Estimates from a network trained on simulations (not first-principles results)

ML-r2SCAN+rVV10 run on ordered Sb2Se0.75Te2.25 [P-1] (remark: without LO-TO splitting) finished: top optical phonon = 195 cm⁻¹
ML-hybrid DFT (HSE06) run on Sr5In2GeSb2O13 [P-1] (remark: without LO-TO splitting) finished: top optical phonon = 770 cm⁻¹
ML-r2SCAN+rVV10 run on Sr2BiInSe5 [Cmc21] (remark: without LO-TO splitting) finished: top optical phonon = 244 cm⁻¹
ML-r2SCANh run on Rb5Li3Ti8O8(AsO4)8 [P1] (remark: without LO-TO splitting) finished: top optical phonon = 1005 cm⁻¹
ML-DFT (r2SCAN) run on Ca4SnP4 [P42/nmc] (remark: without LO-TO splitting) finished: top optical phonon = 340 cm⁻¹
ML-DFT (r2SCAN) run on Tl2MgGeTeO3 [Cm] (remark: without LO-TO splitting) finished: top optical phonon = 719 cm⁻¹
ML-DFT (r2SCAN) run on Ni3(VO4)2 [P21/c] (remark: without LO-TO splitting) finished: top optical phonon = 899 cm⁻¹
ML-DFT (r2SCAN) run on Mg2Sn3O8 [P63mc] (remark: without LO-TO splitting) finished: top optical phonon = 680 cm⁻¹